Calculated results with some random noise added

Calculations on substitutional W on the In sublattice next to a missing Ga atom in InGaZnO4 in P2/m (an ordered alloy) with approximate HSE06 (remark: W_In–v_Ga can rearrange into a lower defect; v_Ga can rearrange into a lower defect) yield a binding energy with the Fermi level at the conduction band's bottom of 1.55 eV.